Machine-learning estimates, not calculations

ZnTe in F-43m, -2 state of Sr_Zn–V_Zn pair, zinc-blende | surrogate r2SCAN | migration energy 1.66 eV
Si2N2O, Bi(i) in the +1 charge state, orthorhombic | ML-r2SCAN | migration barrier 0.99 eV
β-Si3N4, interstitial Ga carrying total charge 0 | estimated r2SCAN | activation energy for migration 0.28 eV
InP, diffusing W interstitials carrying total charge +1, zinc-blende | ML-HSE06 | hopping barrier for long-range diffusion 1.12 eV
tetragonal SrTiO3, F_O–V_O pair in charge state +1 | ML-predicted HSE06 | long-range migration barrier 1.72 eV
zinc-blende CdTe, diffusing Mn interstitials in the 0 charge state | ML-r2SCAN | diffusion barrier 0.46 eV
polar orthorhombic HfO2, Lu_Hf with a neighbouring V_Hf in charge state -5 | ML-HSE06 | rate-limiting migration barrier 2.95 eV
fcc Ag, substitutional N on the Ag sublattice diffusing with a Ag vacancy | surrogate r2SCAN | migration barrier 0.63 eV